Approximate values from a learned model for materials that may not exist (not simulated directly).

ML-r²SCAN predicts that Hf2O9V2 [C2] (at 300 K) has a median mean free path of heat carriers of 9 nm.
ML-r2SCAN+rVV10 predicts that MoW3Se2S6 [P3m1] (at 300 K) has a median mean free path of heat carriers of 244 nm.
ML-r²SCAN predicts that Zn3SeS2 [Cc] (at 300 K) has a median mean free path of heat carriers of 287 nm.
ML-r²SCAN gives Ca3Rb2Ge3O10 [C2/c] (at 300 K) a median mean free path of heat carriers of 16 nm.